Estimates, from a fitted model

compound | ML-estimated Debye characteristic temperature [K]
LaSiPd3 240
BaPt2Al9 370
Hg2Bi2O7 260
ErPdIn5 (P4/mmm) 220
Y0.3Sc0.7LiSi2O6 660
LaNbSiVZr 260
SrOs2As2 230
Hg2Os2S7 (Fd-3m) 210
HfFeNb 290
CoS1.2635Te0.0665 420
FePd2As2 240
NbAg 290
La5H7S 320
NbPS0.97Se0.03 450
LaSiN 390
Pb0.33Sn0.67Se0.3Te0.7 190
NaY3O4 (Pnma) 490
Ca2CuTe0.73W0.27O6 470
MgPd1.05Pt0.2Sb 270
Li3Fe2BiO6 410
Pt0.1Cu0.9 320
TiPdSi 480
Pt3Sb2 (P63/mmc) 190
B0.9Co0.1 1100
Ba3Cr2Si3O12 460
MoPtO 320
Li0.225Rb0.075S2Ta 240
Nd3Ti2Al6GaOs6 310
YH7C2SO8 350
Cd11HgTe8S4 170
Pb1.9Bi0.1Pd 160
Ca2P3Au 310